monoclinic Ba2 Ge1 Ir3 Mn6 Sn1 Tm5 (C2/m) | ML-r²SCAN | colour CIELAB (L*) 74.3
La18CrIn2B6N3F6 (I4mm) | ML-r²SCAN | colour CIELAB (L*) 72.8
orthorhombic scandium ruthenium germanide (ScRu6Ge6) (Immm) | ML-r²SCAN | colour CIELAB (L*) 74.7
Sc30Si19 (P-31m) | ML-r²SCAN | colour CIELAB (L*) 75.1
orthorhombic intermetallic Mg2Cu5Ga5 (Pmmm) | ML-r²SCAN | colour CIELAB (L*) 86.2
Sr2Ag6P5 (I4/mmm) | ML-r²SCAN | colour CIELAB (L*) 66.4
orthorhombic intermetallic Ti4Mn3Pt (Pmmm) | ML-r²SCAN | colour CIELAB (L*) 78.2
monoclinic strontium platinum tin silicide (SrPt2SnSi) (P2_1/m) | ML-r²SCAN | colour CIELAB (L*) 82.8
hexagonal P7 Si1 Ti8 (P6_3/mmc) | ML-r²SCAN | colour CIELAB (L*) 76.1
YPt5Ge2 (Immm) | ML-r²SCAN | colour CIELAB (L*) 78.0
orthorhombic tantalum nickel sulfide (TaNiS5) (Cmcm) | ML-r2SCAN+rVV10 | colour CIELAB (L*) 72.4
hexagonal As1 Hf2 P1 (P6_3/mmc) | ML-r²SCAN | colour CIELAB (L*) 74.5
hexagonal intermetallic Ti3WAl3 (P6_3/m) | ML-r²SCAN | colour CIELAB (L*) 78.9
orthorhombic C1 Ge1 Hf3 (Cmcm) | ML-r²SCAN | colour CIELAB (L*) 71.9
Ca2SnC (Cmcm) | ML-r²SCAN | colour CIELAB (L*) 73.8
Ti2NiSb2 (Pmma) | ML-r²SCAN | colour CIELAB (L*) 74.6